Rough figures, taken from calculations and perturbed at random.

Note on tungsten at the hafnium position adjacent to scandium at the hafnium position in monoclinic HfZrO₄ (Pc, No. 7, an ordered alloy): metastable triple acceptor level (3-/2-) below E_c with approximate HSE06 is about 0.28 eV.
The approximate HSE06 metastable double acceptor level (2-/1-) below E_c for yttrium at the zirconium position adjacent to carbon at the oxygen position in monoclinic ZrO₂ (P2₁/c, No. 14) is about 1.69 eV.
The approximate HSE06 value of the metastable double acceptor level (2-/1-) below E_c for tungsten at the hafnium position adjacent to silicon at the hafnium position in monoclinic HfZrO₄ (Pc, No. 7, an ordered alloy) is 0.8 eV.
Modelling chlorine at the oxygen position adjacent to carbon at the oxygen position in baddeleyite (ZrO₂) (remark: the host may rearrange around C_O–Cl_O(+7); C_O–Cl_O(+7) may not be converged; a level of C_O–Cl_O may be missing) with approximate HSE06, one finds that the metastable transition level (6+/7+) below E_c is 2.39 eV.
Result for nitrogen at the oxygen position adjacent to hafnium at the zirconium position in monoclinic ZrO₂, approximate HSE06 level, metastable triple donor level (2+/3+) below E_c: 3.35 eV.
As for F on O's site next to Zn on Al's site in alpha-Al2O3 (R-3c), the metastable double acceptor level (2-/1-) below E_c with approximate HSE06 comes out at about 1.7 eV.
Turning to C on O's site next to Hf on Al's site in alpha-Al2O3 (R-3c) (remark: C_O–Hf_Al(+5) may not be converged; the host may rearrange around C_O–Hf_Al(+5)), the approximate HSE06 metastable transition level (5+/6+) below E_c amounts to 7.8 eV.
System: a hydrogen interstitial adjacent to a missing sulfur atom in cubic ZnS; functional: approximate HSE06; metastable triple donor level (2+/3+) below E_c: 1.68 eV.
At the approximate HSE06 level, the metastable donor ionization energy (0/1+) for a missing nitrogen atom adjacent to boron at the silicon position in beta-Si₃N₄ (P6₃/m, No. 176) is about 4.97 eV.
Going by approximate HSE06, the metastable transition level (4-/3-) below E_c for phosphorus at the silicon position adjacent to hafnium at the silicon position in β-Si₃N₄ should be 0.69 eV.
For a hydrogen interstitial adjacent to aluminum at the zinc position in cubic ZnTe, we find the approximate HSE06 metastable double donor level (1+/2+) below E_c to be 1.2 eV.
If you need the metastable transition level (4+/5+) below E_c for a missing oxygen atom adjacent to nitrogen at the oxygen position in anatase TiO₂ (I4₁/amd, No. 141) (remark: a level of N_O–v_O may be missing), approximate HSE06 gives 1.80 eV.
If you need the metastable double acceptor level (2-/1-) below E_c for scandium at the zirconium position adjacent to scandium at the zirconium position in baddeleyite (ZrO₂), approximate HSE06 gives 4.21 eV.
